| crystal | symmetry | functional | absorptance averaged over the solar spectrum in the opaque limit [%] |
|---|---|---|---|
| Ga$_{3}$Ta$_{6}$Mg | P4mm, tetragonal | ML-r²SCAN | 44 |